# Predictions of a model fitted to DFT for possibly hypothetical materials

ML-r²SCAN+rVV10 predicts that FeNi2S6 (space group C2/m, no. 12) has a total solar absorptance of an opaque surface of 53 %.
ML-r²SCAN predicts that AlCaGe5Mn6 (space group Cm, no. 8) has an ε_2^inter(5 eV) of 11.
ML-r²SCAN gives B12LaY (space group Fm-3m, no. 225) a reflectivity for light of wavelength 450 nm of 29 %.
ML-r²SCAN gives Hf2Ni6Pd17Sc6Zn6 (space group C2/m, no. 12) a dip position in the reflection spectrum of 499 nm.
ML-r²SCAN gives Ge2IrLa2 (space group I4_1/amd, no. 141) a reflectivity for light of wavelength 633 nm of 46 %.
ML-r²SCAN predicts that Au8Cu2Zn (space group C2/m, no. 12) has a total solar absorptance of an opaque surface of 21 %.
ML-HSE06 gives Ba3Hg2Rh10S20 (space group Cc) a predicted minimum direct band gap of 1.5 eV.
ML-r²SCAN predicts that BaReNi2Sn3 (space group F222) has a Young's modulus (Y) of 88 GPa.